Estimates, from a fitted model

# ML-estimated enthalpy of formation [eV/at.]; ML-estimated total thermal conductivity [W/(cm K)]; ML-estimated melting point [K]; ML-estimated Debye temperature [K]; ML-estimated bulk modulus [GPa]
platinum niobium germanide PtNb4Ge -0.44 0.108 2100 360 217
Na3Mg2H7 -0.29 0.0473 770 580 32.4
SbAs3 -0.03 0.0379 890 250 46.1
ErAl4 intermetallic [Imma] -0.33 0.261 1300 380 82
B4Br23Eu16 -2.02 0.0095 1100 170 28.0
P2S0.2O4.8 -2.20 0.0333 720 410 30.9
Sb3Li2 -0.34 0.0237 760 220 31.3
hafnium antimonide HfSb -0.73 0.132 2000 250 103
BiS0.94Te0.06Cl [Pnma] -0.69 0.0084 810 170 30.3
Rb2Pt -0.10 0.0121 860 130 20.4
dysprosium oxide DyO2 -3.36 0.052 2500 420 177
cesium gold selenide Cs3AuSe2 -1.10 0.0062 930 99 14.3
YbCd5 -0.25 0.332 890 200 54
LuH1.96O0.004N0.016 -0.72 0.441 1500 370 87
sodium magnesium oxide Na3MgO3 -1.93 0.0428 1300 500 64
zirconium hydride Zr5H3 [P6_3/mcm] -0.43 0.167 1500 310 108
FeBrO -1.25 0.069 1000 230 32.6
CrZn5O8 -1.76 0.0330 1400 380 108
GdSeCl -2.32 0.0138 1500 210 52
Pd4Ag3 intermetallic -0.06 1.06 1400 260 154
cesium antimonide CsSb3 -0.27 0.0089 740 120 12.1
LuAgF4 -3.23 0.0151 1100 270 88
HfAlRh2 -1.09 0.330 2200 330 208
hafnium zinc fluoride HfZnF6 [R-3] -3.55 0.0273 1000 270 14.2
Sc4InTe2I3O21 -1.91 0.0164 1300 340 63
gallium hydride GaH3 0.17 0.060 230 260 8.8
Ni2C2 0.16 0.325 1400 560 222
Tm5ScAlRe24 intermetallic -0.20 0.104 2600 270 265
Ca(LiO)2 -2.55 0.120 1900 720 88
CsGeF5 -2.88 0.0122 590 190 15.8
Pd2Ru intermetallic 0.06 0.74 1800 380 227
samarium selenide SmSe66 -0.03 0.0111 500 150 14.6